Source of all values: a machine-learned model estimating the named method's output, not calculations or measurements. Some random noise has been added.

The predicted pair dissociation energy (energy needed to split the neutral pair into isolated neutral defects) for a vacancy left by a missing O atom with the Fe-on-Ce substitution as its nearest neighbour in fluorite CeO2, using ML-estimated HSE06, is 0.6 eV.
The ML-estimated r2SCAN number for the segregation energy per dopant atom of substitutional Mg on the Si site at the interface that Si(110) forms with WGe2 (MoSi2 type) (remark: an idealized interface) is about -2.2 eV.
As for Cu(111) deposited over 14.4 atoms/nm² of O on baddeleyite-type HfO2(111) (remark: not checked against measurements), the relaxed adhesion energy (work per area to split the interface, minimized over which surface keeps the impurity) with ML-estimated r2SCAN comes out at about 0.17 J/m².
Turning to germanium containing an interstitial N atom and C substituting for Ge as nearest neighbours (remark: all defects neutral), the ML-estimated HSE06 pairwise binding energy amounts to about 1.7 eV.
Within the ML-estimated r2SCAN approximation, the best-site segregation energy for one Ge atom in place of a host Si atom at the interface between LaCu2 and Si(111) (remark: an idealized interface) takes the value about 0.0 eV.
In the case of the TiIr (relaxed from COD 1523519)/Si(001) interface with a substitutional Mg atom (remark: an idealized interface), the segregation energy (final minus initial energy as the dopant leaves the semiconductor interior for the best interface site) from ML-estimated r2SCAN is about -2.9 eV.
In ML-estimated HSE06, the binding energy (drop in energy from two distant neutral defects to one neutral pair) associated with the nearest-neighbour pair of one Co atom in an interstitial position and a single Au interstitial in SiGe, ordered as zinc blende (the real alloy is random) is 0.9 eV.
For a system consisting of the nearest-neighbour configuration of Ge at a site normally held by Sn and the As-on-O substitution in SnO (P4/nmm), the ML-estimated HSE06 neutral complex binding energy is 0.31 eV.
For the V3Rh/Ge(111) heterointerface hosting the S interstitial (remark: an idealized interface), ML-estimated r2SCAN gives the minimum segregation energy (interface minus semiconductor interior, at the most favourable site) as -2.4 eV.
Property: neutral complex binding energy; system: monolayer MoS2 with an added Zn atom on top of the layer sitting right next to one vanadium atom in place of a host Mo atom; ML-estimated HSE06 value: about 1.78 eV.
For Ti(0001) on BaO-ended cubic perovskite-type BaZrO3(001) with 1.1e15 S atoms per square centimetre where the two meet (remark: not checked against measurements), the work of separation (relaxed, with the impurity staying on whichever surface gives the lower energy) at the ML-estimated r2SCAN level of theory is about 1.2 J/m2.
Property: bulk-to-interface transfer energy (dopant energy at the best interface site minus that in the semiconductor); system: substitutional In on the Si site at the buried interface of CaAl2-covered Si(001) (remark: an idealized interface); ML-estimated r2SCAN value: -1.5 eV.
Our ML-estimated HSE06 estimate of the pair binding energy (energy of the isolated neutral defects minus that of the neutral pair) for a single Li interstitial in the first coordination shell of an extra Hf atom between lattice sites in SiGe, ordered as zinc blende (the real alloy is random) is 0.7 eV.
